Rough figures, taken from calculations and perturbed at random

{"formula": "ferroelectric orthorhombic HfO2", "case": "titanium substitutional on hafnium neighboring an aluminum substitutional on hafnium", "xc": "approximate HSE06 hybrid DFT", "triple acceptor level (-2/-3) above E_v [eV]": 5.38}